At the ML-r²SCAN level, RbBa8NaSb6Se24 in P21212, No. 18 shows an effective mass of holes of 1.85 m₀.
At the ML-r2SCAN+rVV10 level, C6H8Cl2O4Pb2 in P21/c, No. 14 shows an effective mass of holes of 2.06 m₀.
According to ML-r2SCAN+U, AgInF4 in P-1, No. 2 has an effective mass of holes of 10.4 m₀.
At the ML-r2SCAN+rVV10 level, TlPd2Se3 in R-3m, No. 166 shows an effective mass of holes of 0.65 m₀.
According to ML-r²SCAN, BeSiAs2 in I-42d has an effective mass of holes of 0.36 m₀.
According to ML-r²SCAN, spinel ZnSc2S4 has an effective mass of holes of 0.81 m₀.
According to ML-r²SCAN, ZnGa2GeAsP3 in P212121 has an effective mass of holes of 0.43 m₀.
At the ML-HSE06 with spin-orbit coupling where it matters, averaged at 300 K level, La2HfSe5 in I212121, No. 24 (carriers: holes) shows an average hole effective mass (HSE06) of 0.46 m₀.
According to ML-r²SCAN, Mg2Pt3O8 in R-3m has an effective mass of holes of 2.75 m₀.
At the ML-r²SCAN level, BaAc3Al9SnSb2O26 in C2/m, No. 12 shows an effective mass of holes of 3.6 m₀.
At the ML-r²SCAN level, K3ScO3 in P2/m, No. 10 shows an effective mass of holes of 10.6 m₀.
According to ML-HSE06 with spin-orbit coupling where it matters, averaged at 300 K, over all directions, Dy3CoAlS7 in P63, No. 173 has an average hole effective mass (HSE06) of 2.86 m₀.